ML-HSE06 with spin–orbit coupling predicts that the In0.1875Ga0.8125As0.0625Sb0.9375–AlGaSb (Al content 12.5%) heterointerface on a (001) GaSb substrate (remark: this method failed a lab check) has an electron barrier from the first layer into the second of 0.24 eV.

ML-r2SCAN+rVV10 with HSE06 band edges gives 1L BiOI in contact with Td-WTe2 (remark: this method failed a lab check) an electron barrier of -0.10 eV.

ML-r²SCAN gives Al3AgK2F12 (R-3m, #166) a mean electron effective mass of 0.64 m_e.

ML-r2SCAN with hybrid band edges predicts that amorphous Si0.7Ho0.3O1.35N0.34 on 4H-SiC (remark: a learned potential made the glass; this method failed a lab check; 4f levels left out) has an electron barrier of 1.86 eV.

ML-r²SCAN predicts that MnLi2O2 (I4/mmm, #139) has an electronic permittivity by r2SCAN of 3.76.

ML-r²SCAN gives ordered Sc2Al6Ge3Te0.25Se4S0.75 (P-6m2, #187) a bulk modulus of 55 GPa.

ML-r2SCANh gives Hg2Ag2BeBaSe2S4 (R3m, #160) a predicted band gap of 0.62 eV.

ML-r2SCAN+rVV10 with HSE06 band edges gives the YInO3(11-20)/NaI(100) interface a valence offset (film less substrate) of -0.95 eV.

ML-r2SCAN+U+rVV10 predicts that NiGeF6 (P-31c) (remark: without LO-TO splitting) has a highest zone-center phonon frequency of 679 cm-1.

ML-r²SCAN gives TiB on a Ge(100) substrate an interface energy of 1.33 J/m².

ML-r2SCAN+rVV10 gives amorphous In34Ge66 (remark: a learned potential made the glass) a Young's modulus of 62 GPa.

ML-r2SCAN+rVV10 with HSE06 band edges gives the K_Ba defect in BaSe (Fm-3m, #225) (in the growth that favours it most) (remark: further charges may be stable) a formation energy with Fermi level in mid gap of -0.12 eV.

ML-HSE06 predicts that Ru2ZnWO6 (Pnna) has an electronic permittivity of 7.38.

ML-r2SCAN+rVV10 predicts that Fr2KCa2Br7 (C2/m) has a mean electron effective mass of 0.37 m_e.

ML-r2SCAN+rVV10 gives monolayer PtS2 on Pd(100) a unrelaxed work of separation of 1.88 J/m².

ML-r2SCAN+rVV10 gives RhICl2 (C2/m) a hole mass of 2.10 m_e.

ML-r2SCAN0 gives Lu4Ra3O9 (C2, #5) a static dielectric constant of 21.6.

ML-rev-vdW-DF2 predicts that IrTlO2 (C2/c, #15) has a predicted band gap of 0.00 eV.

ML-r²SCAN gives Th3Fe2Ga7 (Cmm2) a formation energy of -0.46 eV/atom.

ML-r2SCAN+rVV10 predicts that 1L WSSe (Se side down) in contact with ZrSiTe has a unrelaxed work of separation of 0.29 J/m².

ML-r2SCAN+rVV10 predicts that a (102) slab of Ti2Pr2O5Se2 (I4/mmm, #139) (remark: 4f levels left out) has an ionization energy of 5.17 eV.

ML-r2SCAN+rVV10 predicts that Ba2SbH (P4/nmm, #129) has a shear modulus of 19.2 GPa.

ML-r²SCAN predicts that Al and Si on each other's sites in Ca3Al4Si4 (P3) (charge: 0) has an energy to exchange two nearby atoms of 0.66 eV.

an ML model of the study of adsorption in HSE06+D4 (starting from r2SCAN's structures) gives the (130) surface of Ti4MnN2 (Cmcm) an adsorption energy of CO by HSE06+D4 of -3.01 eV.

ML-r²SCAN gives a-Fe0.53Zr0.19Co0.17B0.11 (remark: a learned potential made the glass) a formation energy of -0.01 eV/atom.

ML-r2SCAN+rVV10 gives ScSbO4 (P2/c, #13) a shear modulus of 87 GPa.

ML-r²SCAN predicts that CaBr2·H2O (Pnma, #62) has a static dielectric constant of 8.4.

an ML model of a learned potential predicts that amorphous Se38Mg34Ta28 oxide has a density of 4.81 g/cm³.

ML-r2SCAN+rVV10 with HSE06 band edges gives 1L BiOI in contact with CoSi2(111) (remark: this method failed a lab check) an electron barrier of 0.06 eV.

ML-r2SCAN with HSE06's shift predicts that non-crystalline hafnium barium oxynitride (Ba/(Hf+Ba) = 0.09, N/(N+O) = 0.41) (remark: a learned potential made the glass; this method failed a lab check) has a predicted Tauc gap of 3.38 eV.

ML-r²SCAN gives Pd2Cu2In3Al4MnBa2 (R3m, #160) a predicted band gap of 0.00 eV.

ML-r²SCAN gives MoZr6In5 (Cmmm) a predicted band gap of 0.00 eV.